Approximate values from a learned model for real and hypothetical materials (not calculations).

We ran ML-r2SCAN on tetragonal Hf₅Mn₄Pt [P4/mmm] and found that its formation energy is -0.23 eV per atom.
We ran ML-r2SCAN+rVV10 on Al4Cr5Sb5Os10W6 [Pm] and found that its formation energy is -0.06 eV per atom.
When glassy 53TiO₂·47ZrO₂ is calculated with ML-r2SCAN (remark: a learned potential made the glass), the static dielectric constant is 27.1.
We ran ML-r2SCAN+rVV10 with HSE06 band edges on Ru (0001) on a CaWO₄ (112) substrate and found that its electron barrier is 1.45 eV.